formula, symmetry, system, theory, remark, transition level above valence band (+1/0) [eV]
BaSnAs2, I-42d, Ba-on-Sn antisite (Ba_{Sn}), ML-r2SCAN+rVV10 with HSE06 band edges, further charges may be stable, 0.10
GaP, F-43m, S on P's site, ML-HSE06, further charges may be stable, 2.25
Ba6HfTiGa4O16, Cmcm, vacancy on the O sublattice (V_{O}), ML-HSE06, further charges may be stable, 3.40
Ra4Ta6O19, I23, F on O's site, ML-HSE06, further charges may be stable, 3.62
Ba3Tl2O6, I4/mmm, Tl interstitial (Tl_{i}), ML-r2SCAN with HSE06 band edges, further charges may be stable, 1.22
CaPbZr2O6, Pmc21, substitutional Zn impurity at the O site (Zn_{O}), ML-HSE06, further charges may be stable, 3.15
CaAlTaO5, C2/c, Mg on Ca's site, ML-r2SCAN with HSE06 band edges, further charges may be stable, 1.18
LaY35Mo6O72, P1, vacancy on the O sublattice (V_{O}), ML-HSE06, further charges may be stable, 3.41
ordered In0.875Al0.125P, F-43m, substitutional Hf impurity at the Al site (Hf_{Al}), ML-r2SCAN with HSE06 band edges, further charges may be stable, 1.59
WS2, R3m, substitutional Co impurity at the W site (Co_{W}), ML-r2SCAN+rVV10 with HSE06 band edges, further charges may be stable, 0.07
Ba2Zr3O8, C2/m, Zr interstitial (Zr_{i}), ML-HSE06, further charges may be stable, 4.94
InAl2N3, Cmc21, vacancy on the N sublattice (V_{N}), ML-HSE06, further charges may be stable, 3.30
Ba3BeSe4, P41, Se on Ba's site, ML-HSE06, further charges may be stable, 0.57
Na2SeI6, P21/c, interstitial H, ML-HSE06, further charges may be stable, 1.17
Mg2Si2As3P, C2, As vacancy, ML-HSE06, further charges may be stable, 0.76
CuNb3O8, P21/c, substitutional W impurity at the Nb site (W_{Nb}), ML-HSE06, further charges may be stable, 1.26
K3Ca2BiO6, C2/m, vacancy on the O sublattice (V_{O}), ML-r2SCAN with HSE06 band edges, further charges may be stable, 1.94
C9H14N2O6, P21, substitutional Ir impurity at the N site (Ir_{N}), ML-DD-RSH-CAM, further charges may be stable, 3.03
SnSeS, P3m1, H interstitial (H_{i}), ML-HSE06, further charges may be stable, 1.62
Al2CS, P-4m2, substitutional Si impurity at the C site (Si_{C}), ML-HSE06, further charges may be stable, 0.55
LaYB2O6, P-1, B interstitial (B_{i}), ML-r2SCAN with HSE06 band edges, further charges may be stable, 4.51
SrB2S3O13, Pnma, vacancy on the O sublattice (V_{O}), ML-HSE06, further charges may be stable, 1.80
Be2B2O5, C2, interstitial O, ML-HSE06, further charges may be stable, 1.10
Bi2O3, Pnma, Hf on Bi's site, ML-r2SCAN with HSE06 band edges, further charges may be stable, 3.02
Fr4Sr3CaBi4, Pm, interstitial Bi, ML-HSE06, further charges may be stable, 0.47
Zn2GaO2N, Cmc21, S on N's site, ML-HSE06, further charges may be stable, 2.66
Mg2Sn2As3P, C2, substitutional S impurity at the Sn site (S_{Sn}), ML-HSE06, further charges may be stable, 0.60
Hf2RuPdBi2, I-42d, H interstitial (H_{i}), ML-HSE06, further charges may be stable, 0.52
ordered Cd0.5Zn0.5Se, Pmc21, Se-on-Zn antisite (Se_{Zn}), ML-r2SCAN with HSE06 band edges, further charges may be stable, 0.43
ZnAl2O4, Fd-3m, Si on Al's site, ML-HSE06, further charges may be stable, 6.05
InTaO4, P2/c, Cl on O's site, ML-r2SCAN with HSE06 band edges, further charges may be stable, 4.61
Sb2Se3, C2/m, Se interstitial (Se_{i}), ML-r2SCAN+rVV10 with HSE06 band edges, further charges may be stable, 0.27